Surrogate-model predictions for materials that may not exist (not simulated directly):

When the ThSiSe4(10-1) surface (space group P2_1/c) is calculated with ML-PBEsol, the ionization potential (IP) is 5.90 eV.
We ran ML-r2SCAN on Ga7Mn24SiB4 (space group P2/m) and found that its predicted electronic band gap is 0.00 eV.
We ran ML-r2SCAN+rVV10 on Li2SiS3 (space group Cmc21) (at 300 K) and found that its isotopically pure κ_ph is 6.8 W/m-K.
We ran ML-r2SCAN+rVV10 on Li5H8FPO2 (space group P2_12_12_1) and found that its conduction-band effective mass is 1.55 m0.
We ran ML-r2SCAN on a neutral O monovacancy in BiCsO2 (space group C2/c) (O-rich) and found that its defect formation energy is 3.18 eV.
We ran ML-r2SCAN on SnIn2LaBa (space group I4mm) and found that its E_f is -0.69 eV per atom.
We ran ML-HSE06 on the LuRbCs2F6(111) surface (space group Fm-3m) (from the bulk band edges) and found that its ionization potential (IP) is 6.77 eV.
We ran ML-r2SCAN+rVV10 on the Ag3SbTe4(110) surface (space group C2/m) and found that its WF is 4.95 eV.
We ran ML-r2SCAN on GaZnAg2Ba (space group P31m) and found that its bare plasma frequency ω_pl is 4.61 eV.
When YLuO3/BaxCa1−xTiO3 (x = 0.5) (substrate: YLuO3(001)) is calculated with an ML model of a dielectric-dependent hybrid + SOC (remark: this method failed a lab check), the valence band discontinuity ΔE_v (positive if higher in the first layer) is 0.10 eV.
When Pm-3m NiAl(110) on P63/mmc Ti2AlC(0001) is calculated with ML-r2SCAN+rVV10 (remark: this method failed a lab check), the work of separation per unit area is 4.18 J/m².
When a neutral Pt monovacancy in Au11Pt4Sr3 (space group P-62m) (Pt-rich) is calculated with ML-r2SCAN, the defect formation energy is 0.49 eV.
We ran ML-r2SCAN+rVV10 on amorphous Ga17Ag6Te77 (remark: a learned potential made the glass) and found that its formation energy per atom is -0.06 eV per atom.
We ran ML-r2SCAN on the MnAm2Ba3O9(013) surface (space group Immm) and found that its surface energy per unit area is 0.90 J/m².
When amorphous Si41K31B16Zn12 oxide is calculated with ML-r2SCAN+rVV10 (remark: a learned potential made the glass), the density ρ is 2.45 g/cc.
When Ga2Bi2Te5 (space group P-3m1) is calculated with ML-rev-vdW-DF2, the predicted electronic band gap is 0.00 eV.